Neural-network predictions for known or invented materials:

Calculations on Al₇N₈Y (Cm) with ML-r2SCAN meta-GGA yield a mean linear thermal expansion at 300 K of 3.5 ppm/K.